Approximate values: calculated results with some random noise added.

Based on approximate HSE06, the (0/2+) thermodynamic transition level above the valence band edge for the As–P complex (AsC–PC) in diamond (C) (remark: As_C–P_C(0) has rearranged away from the named sites; the host may rearrange around As_C–P_C(0)) is estimated at about 2.71 eV.
The approximate PBE0 data give the (2−/0) thermodynamic transition level above the valence band edge for the C–P complex (CN–PSi) in sinoite (Si$_{2}$N$_{2}$O) as about 5.6 eV.
We report the approximate PBE0 (−/0) thermodynamic transition level above the valence band edge for Cl on O's site next to a vacancy of Zn in wurtzite ZnO (P63mc) as about 0.8 eV.
Based on approximate PBE0, the (−/0) thermodynamic transition level above the valence band edge for the B–vacancy complex (BMg–VMg) in periclase (MgO) is estimated at about 1.3 eV.
Our approximate HSE06 estimate of the (0/+) thermodynamic transition level above the valence band edge for a F interstitial defect (F$_\text{i}$) in bixbyite In$_{2}$O$_{3}$ (Ia$\bar{3}$) (remark: F_i(+1) can rearrange into a lower defect; F_i can rearrange into a lower defect) is -0.2 eV.
Result for the Ti–Y complex (TiAl–YAl) in w-AlN, approximate HSE06 level, (−/0) thermodynamic transition level above the valence band edge: 4.63 eV.
In the case of the O–Ti complex (OS–TiMo) in 2H-MoS$_{2}$ (P6$_{3}$/mmc), the (2−/−) thermodynamic transition level above the valence band edge from approximate HSE06 is 0.9 eV.
According to approximate r2SCAN, the (−/0) thermodynamic transition level above the valence band edge for the Ca–Y complex (CaHf–YHf) in m-HfO$_{2}$ (remark: the host may rearrange around Ca_Hf–Y_Hf(0); the host may rearrange around Ca_Hf–Y_Hf(-1)) equals about -0.1 eV.
Note on Na on Mg's site next to Ti on Mg's site in MgO (Fm-3m): (−/0) thermodynamic transition level above the valence band edge with approximate PBE0 is 5.98 eV.
For Sb on Si's site next to Se on Si's site in diamond cubic Si (Fd-3m), we find the approximate HSE06 (0/+) thermodynamic transition level above the valence band edge to be 0.30 eV.
In the approximate r2SCAN description of the C–C complex (CGa–CN) in wurtzite GaN (P6$_{3}$mc), the (0/+) thermodynamic transition level above the valence band edge is 0.10 eV.
Note that the approximate r2SCAN (2−/0) thermodynamic transition level above the valence band edge for Mg on Hf's site in monoclinic HfO2 (P21/c) is about 0.12 eV.
The approximate r2SCAN value of the (2−/0) thermodynamic transition level above the valence band edge for the S–O complex (S$_\text{O}$–O$_\text{i}$) in low quartz (SiO$_{2}$) is 4.9 eV.
For the (2+/3+) thermodynamic transition level above the valence band edge for N on O's site next to Sn on In's site in bixbyite In2O3 (Ia-3) (remark: the host may rearrange around N_O–Sn_In(+3)), the approximate r2SCAN value is -0.08 eV.
The short answer is that the approximate HSE06 (−/0) thermodynamic transition level above the valence band edge for the Li–vacancy complex (LiZn–VGa) in InGaZnO$_{4}$ (P2/m, ordered mixed crystal) (remark: Li_Zn–v_Ga(0) can rearrange into a lower defect; the host may rearrange around Li_Zn–v_Ga(-1); Li_Zn–v_Ga can rearrange into a lower defect) is 1.92 eV.
In the case of the Al–N complex (AlGe–NO) in quartz-type GeO$_{2}$, the (−/0) thermodynamic transition level above the valence band edge from approximate HSE06 is about 2.81 eV.
Q: What is the approximate r2SCAN (−/0) thermodynamic transition level above the valence band edge for C on O's site next to F on O's site in alpha-quartz SiO2 (P3221) (remark: C_O–F_O(0) has rearranged away from the named sites; C_O–F_O(-1) has rearranged away from the named sites)? A: about 3.84 eV.
For the (2−/−) thermodynamic transition level above the valence band edge for the Mg–vacancy complex (MgGa–VAs) in cubic GaAs, the approximate HSE06 value is about 0.81 eV.
